Estimated by a model fitted to DFT

ZrO2 [P21/c], Au migration by the interstitial mechanism, monoclinic, charge +1; ML-HSE06; migration barrier: 2.27 eV
4H-SiC, Ag substituting for C paired with a Zn atom occupying a Si site; ML-predicted HSE06 (remark: shallow levels aren't counted); (-3/-4) level measured from the valence band maximum: 3.12 eV
sapphire (Al2O3), N on O's site next to Sn on Al's site; estimated HSE06; binding energy of the pair in charge state +1: 0.31 eV
polar orthorhombic HfO2, vacancy of Hf next to interstitial Fe; surrogate HSE06; neutral-state association energy: 7.27 eV